Learned estimates of DFT results for materials that may not exist

When N on Ge's site in Ru2Ge3 (space group Pbcn) is calculated with ML-HSE06 (remark: further charges may be stable), the (+/0) defect level above the top of the valence band is 0.37 eV. When Cs4NaHf3H2F19 (space group P21/m) is calculated with ML-r²SCAN, the effective mass of electrons is 4.3 mₑ. When Hf0.9B0.1O0.84N0.74 glass is calculated with ML-r2SCAN with HSE06's shift (remark: a learned potential made the glass; this method failed a lab check), the estimated Tauc gap is 3.34 eV. We ran ML-r²SCAN on La5AgO8 (space group I-4) and found that its ε∞ is 4.70.